Properties predicted by machine learning for known or invented materials (not calculations).

crystal  space group  functional  mean electron effective mass [m_e]
Ca₄SnAs₄  P4̄2₁c  ML-r2SCAN+rVV10  0.49
KLiZrSe3  P21/m  ML-r2SCAN+rVV10  0.91
LiGa(SeO₄)₂  C2/m  ML-r2SCAN meta-GGA  0.51
RaCo(CO₃)F₂  P6₃  ML-r2SCAN+U  20.0
Bi₁₂Te₁₂As₄Se₃S₉  Pm  ML-r2SCAN+rVV10  0.250
Ba₃As₂S₈  P3̄m1  ML-r2SCAN+rVV10  0.41
BaSr₂Cr₃Fe₆O₂₁  P1̄  ML-r2SCAN+U  15.0
Ba₃Nb₂O₈  C2  ML-r2SCAN+U  1.36
C₁₇H₁₅IO₂S  P1̄  ML-r2SCAN+rVV10  6.4
Mg₄Co₂TiO₈  I4/mmm  ML-r2SCAN meta-GGA  4.0
RbTlBe₂S₄  I4̄2m  ML-r2SCAN+rVV10  0.41
Ca₅MnBr₁₂  C2/m  ML-r2SCAN+U+rVV10  2.8